Neural-network predictions (not calculations).

crystal	method	remark	result
amorphous SiO2-ZnO-Al2O3 (44.3 mol% ZnO and 8.1 mol% Al2O3, balance SiO2)	ML-r2SCAN+rVV10	a learned potential made the glass	Young's modulus E 79 GPa
amorphous As26Se47Te27	ML-r2SCAN with HSE06's shift	a learned potential made the glass; this method failed a lab check	predicted Tauc-plot optical bandgap 1.0 eV